These calculated values have been blurred a little, so none is exact

approximate HSE06 run on monoclinic ZrO2, C occupying one O site as a nearest neighbour of Si on the Zr sublattice (remark: the host may rearrange around C_O–Si_Zr(+6); C_O–Si_Zr(+6) may not be converged; C_O(+6) may not be converged) finished: complex binding energy, C_O(+6) + Si_Zr(0) → C_O–Si_Zr(+6) = 2.18 eV
approximate HSE06 run on 4H-SiC, B on Si's site next to interstitial O (remark: B_Si–O_i can rearrange into a lower defect) finished: 0/-1 level relative to the VBM = 1.1 eV
approximate HSE06 run on wurtzite AlN, Hf on Al's site next to a vacancy of Al (remark: v_Al can rearrange into a lower defect) finished: charge-neutral pair binding energy = 4.47 eV
approximate HSE06 run on monoclinic HfO2 (P21/c), 1NN complex of Ba substituting for Hf with substitutional Ba on the Hf site (remark: Ba_Hf–Ba_Hf(-2) has rearranged away from the named sites) finished: location of ε(-2/-4) above the valence band edge = 1.89 eV
approximate HSE06 run on α-quartz SiO2, complex of substitutional Ge on the Si sublattice and interstitial Cu finished: binding energy (attraction positive) for Ge_Si(0) + Cu_i(+1) → Ge_Si–Cu_i(+1) = 0.51 eV
approximate HSE06 run on MgO (Fm-3m), complex of substitutional F on the O sublattice and N in place of one O atom finished: transition level for +1/0 relative to the VBM = 1.93 eV
approximate HSE06 run on cubic Y2O3 (Ia-3), substitutional Zr on the Y sublattice paired with a V_O vacancy finished: transition level above valence band (-1/-2) = 5.7 eV
approximate HSE06 run on HfZrO4 (Pc), nearest-neighbor pair of substitutional strontium on the hafnium sublattice and a scandium atom occupying a hafnium site, an ordered alloy finished: binding energy (positive if they attract) (Sc_Hf(0) + Sr_Hf(0) → Sc_Hf–Sr_Hf(0)) = 0.35 eV
approximate HSE06 run on anatase TiO2, Y substituting for Ti as a nearest neighbour of Nb substituting for Ti finished: binding energy (positive if they attract) (between neutral defects) = 3.04 eV
approximate HSE06 run on sinoite (Si2N2O), nearest-neighbour configuration of C substituting for N and a vacancy left by a missing N atom (remark: C_N–v_N can rearrange into a lower defect) finished: CBM-referenced depth of ε(+3/+2) = 5.9 eV
approximate HSE06 run on rutile SnO2, Sn vacancy beside Ta replacing a Sn atom (remark: Ta_Sn–v_Sn can rearrange into a lower defect) finished: ε(-2/-3) − E_V = 1.91 eV
approximate HSE06 run on wurtzite GaN, Be_Ga-Be_Ga complex finished: binding energy (positive if they attract) (between neutral defects) = 0.11 eV
approximate HSE06 run on hafnon, HfSiO4, nearest-neighbour configuration of N occupying one O site and the N_O substitutional defect finished: association energy for N_O(0) + N_O(+1) → N_O–N_O(+1) = 2.12 eV
approximate r2SCAN run on ZnO (P63mc), Li_Zn bound to a nearest-neighbour Zn vacancy carrying total charge -3, wurtzite (remark: The guest and the vacancy have formal charges of one sign, so they may repel, and be kept together only by the definition) finished: migration energy (within the (0 0 1) plane) = 1.07 eV
approximate HSE06 run on α-Al2O3, nearest-neighbor pair of C on the Al site and a C_Al substitution (remark: C_Al–C_Al(-4) may not be converged; C_Al–C_Al(-6) may not be converged) finished: transition level above valence band (-4/-6) = 7.01 eV
approximate HSE06 run on silicon, Ge_Si-Te_Si pair finished: E_B (neutral) = 0.35 eV
approximate HSE06 run on bixbyite In2O3, nearest-neighbour pair of N occupying one O site and substitutional Mo on the In site finished: +2/+1 level below the conduction band minimum = 0.44 eV
approximate HSE06 run on hexagonal La2O3, Si_La-O_i pair (remark: the host may rearrange around O_i(+2)) finished: binding energy (Fermi level at the host's own trapped hole's level) = -0.23 eV
approximate r2SCAN run on TaN (P-6m2), interstitial He atom, WC-type finished: migration energy (along [0 0 1]) = 1.29 eV
approximate HSE06 run on ZnTe (F-43m), N_Te-V_Te complex (remark: N_Te–v_Te can rearrange into a lower defect; v_Te can rearrange into a lower defect) finished: binding energy (positive if they attract) (N_Te(-1) + v_Te(+2) → N_Te–v_Te(+1)) = 0.86 eV
approximate HSE06 run on CuAu-I ordered InGaAs2 (P-4m2), complex of S replacing an As atom and Si substituting for Ga, an ordered alloy finished: reaction energy gain for S_As(+1) + Si_Ga(+1) → S_As–Si_Ga(+2) = -0.67 eV
approximate HSE06 run on zinc-blende InP, complex of a hydrogen atom at an interstitial site and a hydrogen interstitial finished: binding energy (positive if they attract) (Fermi level at mid-gap) = 0.55 eV
approximate HSE06 run on rhombohedral LaAlO3, interstitial H as a nearest neighbour of a vacant La site (remark: the host may rearrange around v_La–H_i(+1)) finished: binding energy of the complex formed via v_La(0) + H_i(+1) → v_La–H_i(+1) = 2.07 eV
approximate HSE06 run on beta-Si3N4, aluminum substituting for silicon paired with an O_i interstitial finished: binding energy for Al_Si(0) + O_i(+1) → Al_Si–O_i(+1) = 0.77 eV